# Learned estimates of DFT results for real and hypothetical materials

Task: estimate the ML-r²SCAN+rVV10 result for MgCaCdAs2 [Cmc21] (at 300 K).
Answer: lattice thermal conductivity (c) 2.3 W/(m K)

Task: estimate the ML-r²SCAN+rVV10 result for orthorhombic CaIn₄Se₈Sr [Pna2₁, no. 33] (at 300 K).
Answer: lattice thermal conductivity (c) 0.5 W/(m K)